Surrogate-model predictions for known or invented materials (not first-principles results):

Calculations on Rh1 Sc1 Sn1 V1 (space group F-43m, cubic) with ML-r2SCAN, quasi-harmonic to first order yield a mean linear thermal expansion at 300 K by r2SCAN of 10.4 10⁻⁶/K.
Calculations on Hf4 N8 Ra1 Zr9 (space group Pmmm, orthorhombic) with ML-r2SCAN, quasi-harmonic to first order yield a mean linear thermal expansion at 300 K by r2SCAN of 6.4 10⁻⁶/K.
Calculations on Sr2MgWO6 (space group C2/m) with ML-r2SCAN yield a mean linear thermal expansion at 300 K of 9.8 ppm/K.
Calculations on Sc4 Te3 (space group Cc, monoclinic) with ML-r2SCAN+rVV10, quasi-harmonic to first order yield a mean linear thermal expansion at 300 K by r2SCAN of 13.1 10⁻⁶/K.
Calculations on O48 Pt1 Ti2 Zr21 (space group P21, monoclinic) with ML-r2SCAN yield a mean linear thermal expansion at 300 K of 7.4 ppm/K.
With ML-r2SCAN, quasi-harmonic to first order, we obtain for Ca1 Co2 Zn3 (space group P6/mmm, hexagonal) a mean linear thermal expansion at 300 K by r2SCAN of 15.0 10⁻⁶/K.
With ML-r2SCAN, quasi-harmonic to first order, we obtain for Co1 Mn3 Ta1 Y1 (space group P213, cubic) a mean linear thermal expansion at 300 K by r2SCAN of 10.9 10⁻⁶/K.
With ML-r2SCAN, quasi-harmonic to first order, we obtain for Fe8 O27 Sr12 (space group P-1, triclinic) a mean linear thermal expansion at 300 K by r2SCAN of 12.6 10⁻⁶/K.